# Approximate values from a learned model

Task: estimate the ML-GGA-PBEsol result for the (102) surface plane of Ge2 La3 Pd1 in Pnma, no. 62.
Answer: γ_surf 0.97 J m⁻²

Task: estimate the ML-r²SCAN result for Hf5 Mn24 in I-43m, no. 217.
Answer: plasma frequency 1.06 eV

Q: What does ML-r2SCAN+rVV10 give for ML α-In2Se3 (tetrahedral In down) on a TiN(100) electrode?
A: The Wad (unrelaxed) is 0.57 J m⁻².

Task: estimate the ML-HSE result for the (110) surface of CaHfO3 in Pm-3m (from the bulk band edges).
Answer: ionisation energy 6.89 eV

Task: estimate the ML-r2SCAN+rVV10 with HSE06 band edges result for MgAl2Se4(0001) (R-3m) with a TiSi2(001) (Fddd) overlayer (remark: this method failed a lab check).
Answer: Schottky barrier Φn 0.13 eV

Task: estimate the ML-r2SCAN+rVV10 result for amorphous Zn-Al-Sn-O (cation ratio Zn:Al:Sn = 50:28:22) (remark: a learned potential made the glass).
Answer: ρ 5.22 g/cm3

Task: estimate the ML-HSE result for F1 La1 Pd7 Sn4 Sr7 in Fdd2, no. 43.
Answer: estimated band gap 0.00 eV

Q: What does ML-r2SCANh give for Ba1 O6 Ta2 in Pnma, no. 62 (remark: without LO-TO splitting)?
A: The highest-frequency Γ mode without LO–TO splitting is 922 cm⁻¹.